Calculated results with some random noise added

1. 4H-SiC, Be_Si-N_C pair: approximate HSE06 complex binding energy for total charge -1 1.64 eV
2. monoclinic HfO2, nearest-neighbor pair of Lu at a Hf site and C replacing an O atom: approximate HSE06 +2/0 ionization level above the VBM 2.82 eV
3. Hf0.5Zr0.5O2 in hafnia's polar orthorhombic form, with Hf and Zr in alternate (001) planes, titanium replacing a hafnium atom beside magnesium replacing a hafnium atom: approximate HSE06 (remark: the host may rearrange around Mg_Hf(0)) charge-conserving binding energy for Mg_Hf(0) + Ti_Hf(0) → Mg_Hf–Ti_Hf(0) 0.5 eV
4. silicon, As substituting for Si directly beside S at a site normally held by Si: approximate HSE06 binding energy for As_Si(+1) + S_Si(0) → As_Si–S_Si(+1) 1.37 eV
5. wurtzite GaN (P63mc), nearest-neighbour pair of the Ga vacancy and Fe on the Ga sublattice: approximate HSE06 thermodynamic -2/-3 level above the valence band 2.25 eV
6. GeO2, K interstitial in the +1 charge state, rutile: approximate r2SCAN migration barrier (along [0 0 1]) 0.23 eV